Compound; Space group; System; Theory; Work function [eV]
cubic CaLa3GeRuO4(111) slab; Pm-3m; -; ML-r2SCAN+rVV10; 2.7
ZrZn2; I4/mcm; (101) surface; ML-r2SCAN; 4.1
Hf3NS; Pm-3m; (210) surface; ML-r2SCAN; 3.4
GdIrSb; Pnma; (110) surface; ML-r2SCAN; 3.7